Approximate values: calculated results with some random noise added.

In approximate r²SCAN, the segregation energy normalized by the number of defects associated with a (10-14) grain boundary in Ru with S for its roomy atom is -2.2 eV.
The segregation energy normalized by the number of defects obtained with approximate r²SCAN for the 2-fold supercell of a Σ3(111) molybdenum boundary with one O atom inserted in cavity 1 and another in cavity 3 is -1.7 eV.
Checked the approximate r2SCAN (Ansatz, on a learned potential's structure, mesh ang: 32) segregation energy normalized by the number of defects for the H-decorated Σ11(113) boundary in Ir (interstitial position 1) and got -0.2 eV.
Approximate r2SCAN (Ansatz, on a learned potential's structure, coarse mesh) predicts the segregation energy normalized by the number of defects for a Σ27(115) copper grain boundary with sulfur replacing the host atom at the spacious site in a cell enlarged by a factor of 2 to be about -0.65 eV.
The segregation energy normalized by the number of defects that approximate r2SCAN (Ansatz, on a learned potential's structure, mesh ang: 32) assigns to a Σ5(210) grain boundary in Ir with P in hole 1 is -2.76 eV.
With the approximate r²SCAN functional, the segregation energy normalized by the number of defects for the Ru (11$\bar{2}$4) grain boundary with S at interstitial site 2 works out to about -2.23 eV.
[approximate r2SCAN (VASP, on a learned potential's structure, cutoff ev: 450, mesh ang: 32, semicore: True)] The segregation energy normalized by the number of defects for a (10-12) grain boundary in Ru with O in hole 1 and O in hole 2 is -1.6 eV.
Checked the approximate r2SCAN (VASP, on a learned potential's structure, cutoff ev: 450, mesh ang: 32) segregation energy normalized by the number of defects for a Σ5(210) grain boundary in Cu with S for its tight atom, in a 2-fold cell and got about -1.14 eV.
In the case of a Σ = 11 (113) CSL boundary in iridium with P inserted in void 1 and H in place of the tightly packed Ir atom, the segregation energy normalized by the number of defects from approximate LDA (VASP, on a learned potential's structure, mesh ang: 32) is about -1.14 eV.
Q: What is the approximate LDA (VASP, on a learned potential's structure) segregation energy normalized by the number of defects for a (20$\bar{2}$3) grain boundary in ruthenium with oxygen occupying interstices 1 and 3 and replacing the host atom at the spacious site? A: -1.88 eV.
The approximate r²SCAN value of the segregation energy normalized by the number of defects for Co Σ5(100) twist GB + F_i (site 3) + C_Co (loose site) + B_Co (tight site) is about -1.4 eV.
Property: segregation energy normalized by the number of defects; system: a Σ3(112) GB in Cu with S segregated to the large-volume substitutional site in a 2-fold supercell; approximate r2SCAN (Ansatz, on a learned potential's structure, mesh ang: 24) value: about -0.68 eV.
Density functional theory with approximate r2SCAN (Ansatz, relaxing) puts the segregation energy normalized by the number of defects for a Σ7(123) grain boundary in Ir with Cl for its tight atom at -2.0 eV.
Within the approximate r2SCAN (VASP, on a learned potential's structure, coarse mesh) approximation, the segregation energy normalized by the number of defects for the Ru (10$\bar{1}$4) grain boundary (structure 2) with a vacancy at the loose site takes the value about -0.69 eV.
Evaluating the segregation energy normalized by the number of defects for a Σ17(530) grain boundary in Cu (structure 2) with substitutional S at the large-volume site with approximate r²SCAN gives about -1.61 eV.
We consider the Ru (31$\bar{4}$0) GB with C_i (site 2) + V_Ru (loose site) + V_Ru (tight site), for which the approximate r²SCAN segregation energy normalized by the number of defects is about -1.18 eV.
